Values estimated by a neural network for real and hypothetical materials:

| Formula | Symmetry | Theory | Unscreened plasma energy (minimum over polarisation directions) [eV] |
|---|---|---|---|
| ScCoSnP | R3m | ML-r2SCAN meta-GGA | 2.44 |
| Ca2Cr2Ni | Immm, orthorhombic | ML-r2SCAN meta-GGA | 1.47 |
| La6SbP2S3 | C2/m | ML-r2SCAN+rVV10 | 3.18 |
| BaAg3Ga4 | P4/mmm | ML-r2SCAN meta-GGA | 3.50 |